V3NaO7(211) surface (space group No. 126) was studied in ML-DFT (r2SCAN), where its VBM depth below vacuum equals 5.34 eV. TaAsO4(101) surface (space group No. 141) was studied in ML-r2SCAN+rVV10, where its VBM depth below vacuum equals 6.60 eV. ZnCaCl4(001) surface (space group No. 5) was studied in ML-DFT (r2SCAN), where its VBM depth below vacuum equals 8.24 eV. Within ML-DFT (r2SCAN), C24H18N6O2(-111) surface (space group No. 2) is found to have a VBM depth below vacuum of 5.48 eV. Within ML-r2SCAN+rVV10, K3IBr2(10-10) surface (space group No. 164) is found to have a VBM depth below vacuum of 5.42 eV. Bi2Pd2O7(100) surface (space group No. 10) was studied in ML-DFT (r2SCAN), where its VBM depth below vacuum equals 5.20 eV. Within ML-DFT (r2SCAN), NpInO4(100) surface (space group No. 2) is found to have a VBM depth below vacuum of 5.91 eV. Within ML-r2SCAN+rVV10, HfBaSe3(001) surface (space group No. 62) is found to have a VBM depth below vacuum of 5.74 eV. Rb3CsSe2(201) surface (space group No. 12) was studied in ML-DFT (r2SCAN), where its VBM depth below vacuum equals 2.78 eV. MoErO4Cl(001) surface (space group No. 12) was studied in ML-DFT (r2SCAN) (remark: 4f levels left out), where its VBM depth below vacuum equals 8.52 eV. Li2Se(11-26) surface (space group No. 194) was studied in ML-r2SCAN+rVV10, where its VBM depth below vacuum equals 4.60 eV. ScPO4(10-1) surface (space group No. 11) was studied in ML-r2SCAN+U, where its VBM depth below vacuum equals 7.76 eV. Ag3V3Na2K4Se12(110) surface (space group No. 35) was studied in ML-r2SCAN+rVV10, where its VBM depth below vacuum equals 4.45 eV. Within ML-DFT (r2SCAN), Ga4InAs5(510) surface (space group No. 36) is found to have a VBM depth below vacuum of 5.16 eV. CaBa2Si2O7(001) surface (space group No. 139) was studied in ML-DFT (r2SCAN), where its VBM depth below vacuum equals 2.90 eV. PbSb2Al2O7(10-14) surface (space group No. 155) was studied in ML-r2SCAN+rVV10, where its VBM depth below vacuum equals 5.91 eV. AlInO3(10-1) surface (space group No. 13) was studied in ML-DFT (r2SCAN), where its VBM depth below vacuum equals 6.62 eV. ZrZn2K2S5(001) surface (space group No. 12) was studied in ML-r2SCAN+rVV10, where its VBM depth below vacuum equals 3.47 eV. Within ML-r2SCAN+rVV10, the (100) surface of Bi4Sb2S9 (space group I41/amd) is found to have a VBM depth below vacuum of 5.32 eV. The (001) surface of MgZn5Sn2As2S13 (space group Cm) was studied in ML-r2SCAN+rVV10, where its VBM depth below vacuum equals 5.69 eV. Within ML-DFT (r2SCAN), HfSi2Ag4Pb3O11(100) surface (space group No. 2) is found to have a VBM depth below vacuum of 5.42 eV. CdHgAg4Ge2S8(001) surface (space group No. 81) was studied in ML-r2SCAN+rVV10, where its VBM depth below vacuum equals 5.60 eV. olivine-type Ca2SiSe4(100) surface was studied in ML-r2SCAN+rVV10, where its VBM depth below vacuum equals 5.64 eV. Within ML-DFT (r2SCAN), the (010) surface of Sr2InGaO5 (space group Cmc21) is found to have a VBM depth below vacuum of 5.68 eV. Within ML-r2SCAN+rVV10, the (0001) surface of Nb2Ni2Cl9F3 (space group R-3) is found to have a VBM depth below vacuum of 6.23 eV. PdRbO2(010) surface (space group No. 12) was studied in ML-DFT (r2SCAN), where its VBM depth below vacuum equals 2.98 eV. Within ML-DFT (r2SCAN), the (0001) surface of CaSi(BO3)2 (space group R3) is found to have a VBM depth below vacuum of 4.58 eV. Within ML-DFT (r2SCAN), the (010) surface of BeY3As3S (space group Pmn21) is found to have a VBM depth below vacuum of 4.55 eV. Zr3O3N2(110) surface (space group No. 63) was studied in ML-r2SCAN+rVV10, where its VBM depth below vacuum equals 5.56 eV. Within ML-DFT (r2SCAN), ReCa2O4(100) surface (space group No. 87) is found to have a VBM depth below vacuum of 3.44 eV. C4H6O2N4(111) surface (space group No. 63) was studied in ML-DFT (r2SCAN), where its VBM depth below vacuum equals 6.51 eV. TlBr2Cl(010) surface (space group No. 52) was studied in ML-r2SCAN+rVV10, where its VBM depth below vacuum equals 7.76 eV.